According to ML-DFT (r2SCAN), MnPdHg (P2₁/m) has a total magnetic moment per atom of 0.00 Bohr magnetons per atom.